Estimated by a model fitted to DFT

Calculations on the Re-As pair (Re_Si–As_Si) in alpha-quartz silica in No. 154 with surrogate HSE06 yield an E_bind for As_Si′ + Re_Si′ ⇌ (As_Si–Re_Si)′′ (energy cost of separating the pair) of 0.28 eV.